Machine-learning estimates, not calculations

GdTaO4 (11-1) [P2/c] with a Cu (110) [Fm-3m] overlayer was studied in ML-predicted r2SCAN+rVV10 (remark: this method failed a lab check: work of separation), where its work of separation equals 0.94 J/m2. Within ML-predicted r2SCAN+rVV10, CuPd (110) on a Sr2TiO4 (001) substrate (remark: this method failed a lab check: a work of adhesion's change between two substrates) is found to have a work of separation of 1.07 J/m2. Ho (10-10) [P63/mmc] with a PtGe (011) [Pnma] overlayer was studied in ML-predicted r2SCAN+rVV10, where its work of separation equals 3.72 J/m2. Si (100) [Fd-3m] with a Zr3O (10-11) [R-3c] overlayer was studied in ML-predicted r2SCAN+rVV10 (remark: this method failed a lab check: work of separation), where its work of separation equals 3.51 J/m2. LaRu2 (110) [Fd-3m] with a NbRh3 (110) [Pm-3m] overlayer was studied in ML-predicted r2SCAN+rVV10, where its work of separation equals 4.72 J/m2. Pca21 PtGeSe(010) on I4/mmm Sr3Ti2O7(001) was studied in ML-predicted r2SCAN+rVV10, where its work of separation equals 0.49 J/m2. P21/m HfTe3(001) on Pbcm CaNb2O4(100) was studied in ML-predicted r2SCAN+rVV10 (remark: this method failed a lab check: work of separation), where its work of separation equals 1.18 J/m2. Within ML-predicted r2SCAN+rVV10, Co (111) [Fm-3m] with a RuB2 (001) [Pmmn] overlayer is found to have a work of separation of 3.01 J/m2. TaAs (001) [I41md] with a RuO2 (100) [P42/mnm] overlayer was studied in ML-predicted r2SCAN+rVV10, where its work of separation equals 4.67 J/m2. Within ML-predicted r2SCAN+rVV10, ZnGa2O4 (111) [Fd-3m] with a Pd (110) [Fm-3m] overlayer (remark: this method failed a lab check: work of separation) is found to have a work of separation of 2.43 J/m2. F-43m AlAs(100) on P-3m1 TiS2(0001) was studied in ML-predicted r2SCAN+rVV10, where its work of separation equals 0.68 J/m2. BeO (11-20) [P63mc] with a HfB2 (10-11) [P6/mmm] overlayer was studied in ML-predicted r2SCAN+rVV10 (remark: this method failed a lab check: work of separation), where its work of separation equals 0.77 J/m2. Cmce Ga(111) on Fm-3m Pt(111) was studied in ML-predicted r2SCAN+rVV10, where its work of separation equals 3.75 J/m2. Within ML-predicted r2SCAN+rVV10, CdSe (10-10) [P63mc] with a LaOS (110) [Cmce] overlayer is found to have a work of separation of 0.72 J/m2. Within ML-predicted r2SCAN+rVV10, MoSe2 (0001) [P63/mmc] with a Zr2Si (101) [I4/mcm] overlayer (remark: this method failed a lab check: work of separation) is found to have a work of separation of 0.97 J/m2. P-62m SrP(10-10) on Pm-3m Ca3SnO(110) was studied in ML-predicted r2SCAN+rVV10, where its work of separation equals 1.27 J/m2. TiH2 (112) [I4/mmm] with a VRh3 (110) [Pm-3m] overlayer was studied in ML-predicted r2SCAN+rVV10, where its work of separation equals 3.39 J/m2. AlB2 (10-11) [P6/mmm] with a NbIr (110) [P4/mmm] overlayer was studied in ML-predicted r2SCAN+rVV10, where its work of separation equals 4.57 J/m2. Rb2PtS2 (011) [Immm] with a GaN (10-10) [P63mc] overlayer was studied in ML-predicted r2SCAN+rVV10, where its work of separation equals 0.53 J/m2. HfH2 (112) [I4/mmm] with a TaO2 (100) [P42/mnm] overlayer was studied in ML-predicted r2SCAN+rVV10, where its work of separation equals 1.92 J/m2. K2HgO2 (001) [I4/mmm] with a ZrGe2 (010) [Cmcm] overlayer was studied in ML-predicted r2SCAN+rVV10 (remark: this method failed a lab check: work of separation), where its work of separation equals 2.68 J/m2. Within ML-predicted r2SCAN+rVV10, LiNbO3 (11-20) [R3c] with a NiB (010) [Cmcm] overlayer (remark: this method failed a lab check: work of separation) is found to have a work of separation of 0.97 J/m2. CuAu (101) on a CaMoO4 (112) substrate was studied in ML-predicted r2SCAN+rVV10 (remark: this method failed a lab check: a work of adhesion's change between two substrates), where its work of separation equals 0.55 J/m2. Pm-3m NdCd(100) on R-3m Sr2NBr(0001) was studied in ML-predicted r2SCAN+rVV10 (remark: this method failed a lab check: work of separation), where its work of separation equals 0.7 J/m2. KCl (100) [Fm-3m] with a Ti3SiC2 (0001) [P63/mmc] overlayer was studied in ML-predicted r2SCAN+rVV10 (remark: this method failed a lab check: work of separation), where its work of separation equals 0.21 J/m2. Within ML-predicted r2SCAN+rVV10, AlInAs2 (112) [P-4m2] [zincblende (110)] with a BiInO3 (100) [Pna21] overlayer is found to have a work of separation of 1.59 J/m2. Within ML-predicted r2SCAN+rVV10, Sn (100) on a CdF2 (111) substrate (remark: this method failed a lab check: a work of adhesion's change between two substrates) is found to have a work of separation of 0.52 J/m2. P42/n Zr3Si(100) on Fdd2 Y3Ge5(011) was studied in ML-predicted r2SCAN+rVV10, where its work of separation equals 3.16 J/m2. ZrIr3 (100) [Pm-3m] with a PtSb (10-11) [P63/mmc] overlayer was studied in ML-predicted r2SCAN+rVV10, where its work of separation equals 3.42 J/m2. Within ML-predicted r2SCAN+rVV10, InI (010) [Cmcm] with a PtP2 (110) [Pa-3] overlayer is found to have a work of separation of 0.84 J/m2. Within ML-predicted r2SCAN+rVV10, Rb2Se (111) [Fm-3m] with a LuPO4 (110) [I41/amd] overlayer is found to have a work of separation of 0.4 J/m2. Within ML-predicted r2SCAN+rVV10, Ba (110) on a MoO2 (−101) substrate (remark: this method has passed no lab check, and failed one on pairs that react) is found to have a work of separation of 2.21 J/m2.